Estimates, from a fitted model

Table. ML-estimated optical refractive index.
Mn2P2H8S3O12: 1.63
Na2Mg2Cr3O12: 1.90
Tb₂C₄O₁₁: 1.70
Sr2MgP2(H2O5)2: 1.64
Cs₂WO₄: 1.66
Al₂Zn₃Si₃O₁₂: 1.77
BeScSiO₄(OLi): 1.76
K₁.₈Cs₀.₂MgS₂O₁₄H₁₂: 1.47
La6Zn2Ge3Se5O20: 2.00
CTeClH2.98F0.02: 1.97
AlBS₄Sr: 2.13
TiSb₂Cl₁₄: 1.84
Zn₀.₉₈₆Se₀.₁₅₁Te₀.₆₀₄Sb₀.₂₅₉: 2.99
Ga₂S: 3.25
Cu₂CdI₄ (I-42m): 2.27
CsBaBr₃: 1.70
HfTa₉Ti₂N₁₉: 3.60
ScCl₂.₉₈Br₀.₀₂: 1.81
KCl₀.₇₅I₀.₂₅ (Pm-3m): 1.55
Eu₄NClO₈: 1.97
CaSrPbF₆: 1.58
Ba₂Li₃Sb₅S₁₁: 2.78
Mn₄Ga₄FeH₆O₂₀: 2.15
H₈SeN₂Cl₆: 1.76
K₅Ga₃F₁₄: 1.40
CaAl2H8: 1.89
Sr₀.₂Be₂.₈Al₂Si₆O₁₈: 1.57
NiBr₁.₉₂H₀.₀₈: 2.12
Rb₂NiF₄: 1.45
CaS₀.₉₄F₀.₀₆: 2.12
W₀.₉₄Ge₀.₀₆S₂: 3.53
Na₂Ni₂S₃O₁₂: 1.61